Machine-learning estimates, not calculations

Task: estimate the ML-r2SCAN+rVV10 result for the ZrTe (10-10) [P-6m2]/KTbS<sub>2</sub> (10-11) [R-3m] interface (remark: this method failed a lab check: work of separation).
Answer: work of separation 0.22 J/m²

Q: What does ML-r2SCAN+rVV10 give for P63/mmc Ta2AlC(0001) on Fd-3m YRh2(111)?
A: The work of separation is 4.13 J/m².

Task: estimate the ML-r2SCAN+rVV10 result for Pm-3m NdCd(110) on Cmcm VB(010).
Answer: work of separation 3.19 J/m²

Task: estimate the ML-r2SCAN+rVV10 result for the Hf<sub>3</sub>Te<sub>2</sub> (001) [I4/mmm]/FeCo (110) [Pm-3m] interface.
Answer: work of separation 1.04 J/m²

Task: estimate the ML-r2SCAN+rVV10 result for the Pd<sub>3</sub>Te<sub>2</sub> (010) [Cmcm]/LiF (100) [Fm-3m] interface (remark: this method failed a lab check: work of separation).
Answer: work of separation 0.36 J/m²

Task: estimate the ML-r2SCAN+rVV10 result for the RuB<sub>2</sub> (100) [Pmmn]/LaZn<sub>5</sub> (0001) [P6/mmm] interface.
Answer: work of separation 3.11 J/m²

Q: What does ML-r2SCAN+rVV10 give for Pm-3n W(100) on I41md NbAs(001)?
A: The work of separation is 6.23 J/m².

Task: estimate the ML-r2SCAN+rVV10 result for the Co<sub>2</sub>B (110) [I4/mcm]/Cs<sub>2</sub>ZrCl<sub>6</sub> (111) [Fm-3m] interface (remark: this method failed a lab check: work of separation).
Answer: work of separation 0.78 J/m²

Task: estimate the ML-r2SCAN+rVV10 result for the Fe<sub>3</sub>Al<sub>2</sub>Si<sub>4</sub> (010) [Cmcm]/Sn (110) [I4<sub>1</sub>/amd] interface.
Answer: work of separation 2.06 J/m²

Task: estimate the ML-r2SCAN+rVV10 result for the LaH<sub>2</sub> (111) [Fm-3m]/AlB<sub>2</sub> (0001) [P6/mmm] interface.
Answer: work of separation 2.79 J/m²

Q: What does ML-r2SCAN+rVV10 give for Pnma Ni3B(010) on I-42d CuAlSe2(110) (remark: this method failed a lab check: work of separation)?
A: The work of separation is 2.38 J/m².

Task: estimate the ML-r2SCAN+rVV10 result for the Ti<sub>5</sub>Se<sub>4</sub> (100) [I4/m]/Au (110) [Fm-3m] interface.
Answer: work of separation 1.3 J/m²

Task: estimate the ML-r2SCAN+rVV10 result for the LaSb (100) [Fm-3m]/NbRu (101) [P4/mmm] interface.
Answer: work of separation 2.36 J/m²

Q: What does ML-r2SCAN+rVV10 give for the ZnTe (111)A [F-43m]/GaSb (111)B [F-43m] interface?
A: The work of separation is 1.62 J/m².

Task: estimate the ML-r2SCAN+rVV10 result for the CrO<sub>2</sub> (100) [P4<sub>2</sub>/mnm]/Co<sub>2</sub>Si (100) [Pnma] interface.
Answer: work of separation 2.34 J/m²

Task: estimate the ML-r2SCAN+rVV10 result for the FeNi (001) [P4/mmm]/TaGe<sub>2</sub> (0001) [P6<sub>2</sub>22] interface.
Answer: work of separation 3.9 J/m²

Task: estimate the ML-r2SCAN+rVV10 result for Imma BaAg2(011) on R-3c Zr3O(0001).
Answer: work of separation 1.87 J/m²

Q: What does ML-r2SCAN+rVV10 give for Be (0001)/antifluorite-type Li<sub>2</sub>O (110) (remark: this method failed a lab check: a work of adhesion's change between two substrates)?
A: The work of separation is 1.62 J/m².

Q: What does ML-r2SCAN+rVV10 give for the TiAl<sub>3</sub> (101) [I4/mmm]/ZnWO<sub>4</sub> (010) [P2/c] interface (remark: this method failed a lab check: work of separation)?
A: The work of separation is 1.85 J/m².

Q: What does ML-r2SCAN+rVV10 give for the Ru<sub>2</sub>Si (010) [Pnma]/TiO<sub>2</sub> (101) [I4<sub>1</sub>/amd] interface (remark: this method failed a lab check: work of separation)?
A: The work of separation is 1.16 J/m².

Task: estimate the ML-r2SCAN+rVV10 result for the PtSn<sub>2</sub> (110) [Fm-3m]/V<sub>3</sub>Si (110) [Pm-3n] interface.
Answer: work of separation 3.49 J/m²

Task: estimate the ML-r2SCAN+rVV10 result for P42/mnm MgSb2O6(101) on P2/c ScNbO4(010).
Answer: work of separation 1.09 J/m²

Q: What does ML-r2SCAN+rVV10 give for the Zr<sub>2</sub>InN (0001) [P6<sub>3</sub>/mmc]/ZrRh<sub>3</sub> (111) [Pm-3m] interface?
A: The work of separation is 4.9 J/m².

Q: What does ML-r2SCAN+rVV10 give for the NaI (100) [Fm-3m]/CaAl<sub>4</sub>O<sub>7</sub> (100) [C2/c] interface?
A: The work of separation is 0.55 J/m².

Q: What does ML-r2SCAN+rVV10 give for the Ti<sub>5</sub>Si<sub>4</sub> (001) [P4<sub>1</sub>2<sub>1</sub>2]/NbRu (110) [P4/mmm] interface?
A: The work of separation is 4.25 J/m².

Q: What does ML-r2SCAN+rVV10 give for P4/nmm PrSF(001) on Fm-3m AgBr(100)?
A: The work of separation is 0.95 J/m².

Q: What does ML-r2SCAN+rVV10 give for the HfO<sub>2</sub> (110) [Fm-3m]/SrZn<sub>2</sub>As<sub>2</sub> (0001) [P-3m1] interface?
A: The work of separation is 1.19 J/m².

Q: What does ML-r2SCAN+rVV10 give for the TiB<sub>2</sub> (0001) [P6/mmm]/MgBr<sub>2</sub> (0001) [P-3m1] interface (remark: this method failed a lab check: work of separation)?
A: The work of separation is 0.32 J/m².

Task: estimate the ML-r2SCAN+rVV10 result for the SrNb<sub>4</sub>O<sub>6</sub> (001) [P4/mmm]/NiMnSb (100) [F-43m] interface.
Answer: work of separation 2.25 J/m²

Task: estimate the ML-r2SCAN+rVV10 result for the TiC (100) [Fm-3m]/Ba<sub>2</sub>PdF<sub>6</sub> (100) [Cmce] interface (remark: this method failed a lab check: work of separation).
Answer: work of separation 1.09 J/m²

Q: What does ML-r2SCAN+rVV10 give for the HfB<sub>12</sub> (100) [Fm-3m]/Cr<sub>3</sub>C (011) [Pnma] interface?
A: The work of separation is 5.21 J/m².

Task: estimate the ML-r2SCAN+rVV10 result for the SrGa<sub>4</sub> (103) [I4/mmm]/ScPt<sub>3</sub> (100) [Pm-3m] interface.
Answer: work of separation 3.25 J/m²